Compound	Space group	Case	Functional	Ionization potential [eV]
iridium(III) selenide(110) slab	P41212, no. 92	from the bulk band edges	ML-HSE06	5.48
HfS4Sr2(111) slab	Pbam, no. 55	from the bulk band edges	ML-HSE06	4.88